Approximate values from a learned model for possibly hypothetical materials (not calculations)

Mg2Al2O5 (Fmmm), O vacancy | ML-r²SCAN with HSE06 band edges (remark: further charges may be stable) | E(+/0) - E_VBM 3.81 eV
LiKTe (P4/nmm, No. 129), point defect N_Te | ML-r²SCAN+rVV10 with HSE06 band edges (remark: further charges may be stable) | E(+/0) - E_VBM 0.89 eV
Cu2PdO3 (P-31m, No. 162), point defect Au_Pd | ML-HSE06 (remark: further charges may be stable) | E(+/0) - E_VBM 0.31 eV
ScUN3 (P21/m), interstitial N | ML-HSE06 (remark: further charges may be stable) | E(+/0) - E_VBM 1.02 eV